ML-r2SCAN+rVV10 with HSE06 band edges gives Fm-3m Cs2PtCl6(100) on Fm-3m K2Te(111) a conduction offset (film less substrate) of -1.72 eV.
ML-r2SCAN+rVV10 with HSE06 band edges predicts that a monoclinic XeF₃ (010)/tetragonal SnO₂ (110) heterostructure has a conduction offset (film less substrate) of 1.48 eV.
ML-r2SCAN+rVV10 with HSE06 band edges gives a trigonal Ge₂Sb₂Te₅ (0001)/cubic MgSc₂S₄ (110) heterostructure a conduction offset (film less substrate) of -0.60 eV.
ML-r2SCAN+rVV10 with HSE06 band edges predicts that a cubic BaTe (100)/tetragonal NiSi₃P₄ (102) heterostructure has a conduction offset (film less substrate) of 0.48 eV.